# Estimates from a network trained on simulations for materials that may not exist (not simulated directly)

a-Sr0.6Hf0.4O1.4/Si gate stack
functional: ML-r2SCAN with hybrid band edges
remark: a learned potential made the glass; this method failed a lab check
electron barrier: 1.35 eV